Formula & Space group & Case & Theory & Remark & Result \\
\hline
Ge₄Pd₆Tm (0001) surface & P6̄m2 & - & ML-r2SCAN & - & surface energy 1.34 J/m2 \\
amorphous Zr79Te14Si7 oxide & - & - & ML-r2SCAN+rVV10 & a learned potential made the glass & density 5.26 g/cm³ \\
Cs$_{2}$MnCl$_{4}$ (cesium manganese chloride) & I4/mmm, no. 139 & (110)-oriented surface, from the bulk band edges & ML-HSE06 & - & ionization energy 7.20 eV \\
BiInSe3 & R-3m & - & ML-r2SCAN & - & electronic permittivity by r2SCAN 11.6 \\